Learned estimates of DFT results for materials that may not exist (not first-principles results):

Compound, Symmetry, Case, Theory, Remark, Result
cubic aluminum arsenide (100)/tetragonal thulium oxyiodide (001) stack, -, -, ML-r²SCAN+rVV10, this method failed a lab check, work of separation 0.25 J/m²
Ti2B3, Cmcm, -, ML-DFT-r2SCAN, -, bulk modulus 243 GPa
Bi4O7, P-1, -, ML-DFT-r2SCAN, -, shear modulus 40.4 GPa
Zr4Fe3Si2GeN2, P-1, -, ML-DFT-r2SCAN, -, plasma frequency 1.66 eV
amorphous Nb76Ti13Ta11 oxide, -, -, ML-r²SCAN+rVV10, a learned potential made the glass, formation energy -2.92 eV/atom
Mg3Tl3Zn7Cl23, P213, -, ML-r²SCAN+U, -, formation energy -1.55 eV/atom
amorphous Sr72Si20Ta8 oxynitride with 15% N, -, -, an ML model of a learned potential, -, density 4.48 g/cm³
orthorhombic WO3, Pbcn, "oxygen-site fluorine, in the growth limit that most favours this defect", ML-r²SCAN with HSE06 band edges, further charges may be stable, formation energy with Fermi level in mid gap -1.47 eV
CoPd5Ag2, P4/mmm, -, ML-DFT-r2SCAN, -, formation energy -0.02 eV/atom
amorphous In69Ga20Cr11 oxide, -, -, ML-r²SCAN+rVV10, a learned potential made the glass, formation energy -1.93 eV/atom
Cd(H2AsO3)2·H2O, P-1, -, ML-r²SCAN+rVV10, without LO-TO splitting, highest zone-center phonon frequency 3497 cm-1
BaAu2NiBi, I-4m2, -, ML-r²SCAN+rVV10, -, formation energy -0.38 eV/atom
NiPd5In2, Cmmm, -, ML-DFT-r2SCAN, -, plasma frequency 3.56 eV
La5Pb3C, P63/mcm, (11-22) surface, ML-DFT-r2SCAN, -, work function 3.07 eV
La2SeO6, P212121, -, ML-DFT-PBEsol, -, shear modulus 45.6 GPa
FePS3, P-1, -, ML-r²SCAN+rVV10, -, estimated band gap 0.66 eV
ZrNb2C3, P-3m1, -, ML-DFT-r2SCAN, -, phonon-limited resistivity at 300 K 29.4 μΩ cm
CaGa5O8, F-43m, -, ML-DFT-r2SCAN, -, shear modulus 44.6 GPa
"GaAs0.4375Sb0.5625/In0.4375Ga0.5625P, pseudomorphic on In0.3125Al0.6875As0.875P0.125(001)", -, -, ML-HSE06 with spin–orbit coupling, this method failed a lab check, hole barrier from the first layer into the second 0.92 eV
RbKZn2As2, P-3m1, -, ML-DFT-r2SCAN, -, formation energy -0.60 eV/atom
Sc2CoIn, P4/mmm, -, ML-DFT-r2SCAN, -, plasma frequency 3.79 eV
film of cubic Ba3SnO(100) on monoclinic arsenic telluride (001), -, -, ML-r²SCAN+rVV10 with HSE06 band edges, this method failed a lab check, electron barrier 0.15 eV
tetragonal tungsten disilicide (001)/cubic indium antimonide (110) stack, -, -, ML-r²SCAN+rVV10, this method failed a lab check, work of separation 1.39 J/m²
trigonal MgAl2C2(10-11)/hexagonal Ti2AlC(0001) stack, -, -, ML-r²SCAN+rVV10, this method failed a lab check, work of separation 2.83 J/m²